Surrogate-model predictions

- MgO, complex of a titanium-on-magnesium substitution and an aluminum-on-magnesium substitution: ML-predicted DFT-HSE06 pair binding energy (positive means attraction) for neutral pair from neutral constituents 0.14 eV
- alpha-quartz SiO2 (No. 154), complex of an interstitial potassium atom and an interstitial potassium atom: ML-estimated DFT-HSE06 pair binding energy (positive means attraction) for EF at the VBM -0.95 eV
- zinc blende SiGe, complex of a zirconium-on-silicon substitution and a palladium-on-silicon substitution, chemically ordered alloy: ML-predicted DFT-HSE06 pair binding energy (positive means attraction) for EF at the CBM 0.07 eV
- diamond-cubic Ge (Fd-3m), Mg on Ge's site next to interstitial Co: ML-predicted DFT-HSE06 pair binding energy (positive means attraction) for neutral pair from neutral constituents 1.57 eV
- CuAu-type InGaAs2, complex of a zinc-on-indium substitution and a boron-on-indium substitution, chemically ordered alloy: ML-estimated DFT-HSE06 pair binding energy (positive means attraction) for B_{In}^0 + Zn_{In}^-1 -> (B_{In}–Zn_{In})^-1 -0.07 eV
- α-Al2O3 (R-3c), Cu on Al's site next to La on Al's site: ML-predicted DFT-HSE06 pair binding energy (positive means attraction) for neutral pair from neutral constituents 0.84 eV
- zinc blende ZnS (No. 216), complex of a magnesium-on-zinc substitution and a chlorine-on-sulfur substitution: surrogate DFT-HSE06 pair binding energy (positive means attraction) for neutral pair from neutral constituents 0.2 eV
- GaSb, complex of an interstitial nickel atom and gallium on the antimony site: ML-estimated DFT-HSE06 pair binding energy (positive means attraction) for Ga_{Sb}^0 + Ni_{i}^0 -> (Ga_{Sb}–Ni_{i})^0 0.51 eV
- wurtzite ZnO (P63mc), Ca on Zn's site next to In on Zn's site: surrogate DFT-HSE06 pair binding energy (positive means attraction) for Ca_{Zn}^0 + In_{Zn}^+1 -> (Ca_{Zn}–In_{Zn})^+1 0.01 eV
- 2H-WS2 (P63/mmc), P on W's site next to interstitial W: ML-DFT-HSE06 pair binding energy (positive means attraction) for P_{W}^-1 + W_{i}^+2 -> (P_{W}–W_{i})^+1 1.8 eV
- GaAs, complex of an interstitial nitrogen atom and an interstitial hydrogen atom: ML-estimated DFT-HSE06 pair binding energy (positive means attraction) for H_{i}^+1 + N_{i}^-1 -> (H_{i}–N_{i})^0 1.93 eV
- monoclinic ZrO2 (P21/c), Zn on Zr's site next to a vacancy of O: ML-estimated DFT-HSE06 pair binding energy (positive means attraction) for EF at midgap 1.79 eV
- polar orthorhombic HfO2 (No. 29), complex of an interstitial nickel atom and a beryllium-on-hafnium substitution: estimated DFT-HSE06 pair binding energy (positive means attraction) for Be_{Hf}^-2 + Ni_{i}^0 -> (Be_{Hf}–Ni_{i})^-2 1.18 eV
- cuprite Cu2O, complex of an interstitial iron atom and a silver-on-copper substitution: ML-estimated DFT-HSE06 pair binding energy (positive means attraction) for neutral pair from neutral constituents 0.18 eV
- β-Si3N4 (P63/m), Sn on Si's site next to interstitial Li: estimated DFT-HSE06 pair binding energy (positive means attraction) for Sn_{Si}^0 + Li_{i}^+1 -> (Sn_{Si}–Li_{i})^+1 0.13 eV
- InGaZnO4 (No. 10), complex of a zinc vacancy and a scandium-on-gallium substitution, chemically ordered alloy: ML-DFT-HSE06 pair binding energy (positive means attraction) for Sc_{Ga}^0 + V_{Zn}^+1 -> (Sc_{Ga}–V_{Zn})^+1 -0.03 eV
- bixbyite In2O3, complex of a zirconium-on-indium substitution and a carbon-on-indium substitution: ML-estimated DFT-HSE06 pair binding energy (positive means attraction) for Fermi level at the host's own trapped hole's level -0.1 eV
- rhombohedral LaAlO3 (No. 167), complex of an interstitial copper atom and oxygen on the lanthanum site: ML-estimated DFT-HSE06 pair binding energy (positive means attraction) for O_{La}^0 + Cu_{i}^+1 -> (O_{La}–Cu_{i})^+1 2.02 eV
- cubic diamond (C), complex of a substitutional gallium atom and a substitutional arsenic atom: ML-DFT-HSE06 pair binding energy (positive means attraction) for As_{C}^+1 + Ga_{C}^0 -> (As_{C}–Ga_{C})^+1 -0.23 eV
- zinc-blende CdTe (F-43m), Ag on Cd's site next to Ti on Cd's site: estimated DFT-HSE06 pair binding energy (positive means attraction) for neutral pair from neutral constituents 1.02 eV
- wurtzite GaN (P63mc), Te on N's site next to interstitial N: ML-estimated DFT-HSE06 pair binding energy (positive means attraction) for neutral pair from neutral constituents 1.15 eV
- 4H-SiC (P63mc), C on Si's site next to interstitial Cr: surrogate DFT-HSE06 pair binding energy (positive means attraction) for EF at the VBM 1.63 eV
- A-type La2O3, complex of a germanium-on-lanthanum substitution and a cadmium-on-lanthanum substitution: ML-estimated DFT-HSE06 pair binding energy (positive means attraction) for Cd_{La}^-1 + Ge_{La}^+1 -> (Cd_{La}–Ge_{La})^0 0.44 eV
- beta-Ga2O3, complex of a molybdenum-on-gallium substitution and a carbon-on-oxygen substitution: estimated DFT-HSE06 pair binding energy (positive means attraction) for C_{O}^+2 + Mo_{Ga}^+1 -> (C_{O}–Mo_{Ga})^+3 -0.03 eV